Surrogate-model predictions

According to ML-HSE06, the Li_Hf-Lu_Hf complex in HfO2 (space group Pca21) (remark: shallow levels aren't counted) has a location of ε(0/-1) above the valence band edge of 1.08 eV.
At the ML-estimated HSE06 level, Mo on Ga's site next to Ni on Ga's site in beta-Ga2O3 (space group C2/m) shows an energy gain upon Mo_Ga(0) + Ni_Ga(-1) → Mo_Ga–Ni_Ga(-1) of 0.05 eV.
According to estimated r2SCAN, C substituting Te and migrating via a Te vacancy [0] in CdTe (space group F-43m) (zinc-blende) has a kinetic barrier to long-range diffusion of 1.75 eV.
At the ML-predicted HSE06 level, Ag on the Zn sublattice next to one Be atom in place of a host Zn atom in wurtzite ZnO shows a binding energy for Ag_Zn(-1) + Be_Zn(0) → Ag_Zn–Be_Zn(-1) of 0.2 eV.
According to estimated HSE06, Ni on Zr's site next to interstitial vanadium (V, which isn't a vacancy) in monoclinic ZrO2 (space group P21/c) (remark: shallow levels aren't counted) has a transition level above valence band (+3/+2) of 0.87 eV.
At the ML-HSE06 level, the La_In-V_P complex in zinc-blende InP (space group F-43m) (remark: shallow levels aren't counted) shows a transition level above valence band (+3/+1) of 0.17 eV.
At the ML-predicted HSE06 level, a Fe_i interstitial beside a Cu_i interstitial in hexagonal BN shows a binding energy when E_F lies at mid-gap of 0.01 eV.
According to ML-predicted HSE06, Al replacing a C atom paired with N replacing a C atom in 3C-SiC has a binding energy of the complex formed via Al_C(-1) + N_C(+1) → Al_C–N_C(0) of 0.71 eV.